Surrogate-model predictions

alpha-GaN, C-for-N substitution adjacent to F in an interstitial position / estimated DFT-HSE06 (remark: shallow levels aren't counted) / E_c − ε(0/1-): 1.38 eV
w-AlN, Be-for-Al substitution adjacent to a N self-interstitial / ML-estimated DFT-HSE06 (remark: shallow levels aren't counted) / ε(0/1-) − E_v: 2.97 eV
corundum (Al2O3), W-for-Al substitution adjacent to Cl in an interstitial position / ML-DFT-HSE06 / pair binding energy (W(Al)^1- + Cl(i)^1- → (W(Al)-Cl(i))^2-, energy released on pairing): 0.87 eV
HfO2 (space group Pca21), Co in an interstitial position adjacent to Co in an interstitial position / surrogate DFT-HSE06 (remark: shallow levels aren't counted) / ε(0/1-) − E_v: 4.9 eV
cubic Sc2O3, La-for-Sc substitution adjacent to Li in an interstitial position / ML-estimated DFT-HSE06 (remark: shallow levels aren't counted) / ε(1+/1-) − E_v: 5.26 eV
BN (space group F-43m), Mo-for-B substitution adjacent to a P-for-B substitution / ML-estimated DFT-HSE06 (remark: shallow levels aren't counted) / ε(3+/2+) − E_v: 2.21 eV
Si3N4 (space group P63/m), diffusion of interstitial Zn, β-phase, net charge 0 / ML-DFT-r2SCAN / migration barrier: 0.13 eV
zinc-blende SiGe (space group F-43m), B on Si's site next to Pt on Si's site, an ordered alloy / ML-DFT-HSE06 (remark: shallow levels aren't counted) / ε(0/1-) − E_v: 0.37 eV